Compound  Theory  Remark  Result
non-crystalline P$_{0.79}$Si$_{0.17}$W$_{0.04}$O$_{2.44}$  ML-r2SCAN+rVV10  a learned potential made the glass  density 2.69 g/cm³
Ni (111)–In$_2$O$_3$ (110) (bixbyite structure) interface  ML-r2SCAN+rVV10  this method failed a lab check  work of separation 1.96 J/m²
non-crystalline Al$_{0.65}$Mg$_{0.26}$Si$_{0.09}$O$_{1.42}$  ML-r2SCAN  a learned potential made the glass  formation energy -3.04 eV/atom
non-crystalline silicon aluminum tantalum oxynitride (Al/(Si+Al+Ta) = 0.15, Ta/(Si+Al+Ta) = 0.06, N/(N+O) = 0.1)  ML-r2SCAN  a learned potential made the glass  formation energy -2.71 eV/atom